Neural-network predictions for real and hypothetical materials

Compound & Symmetry & Theory & Specific surface energy [J/m^2] \\
\hline
Cu1 Rb1 Se4 (013) surface & P2_12_12_1 & ML-r²SCAN+rVV10 & 0.3 \\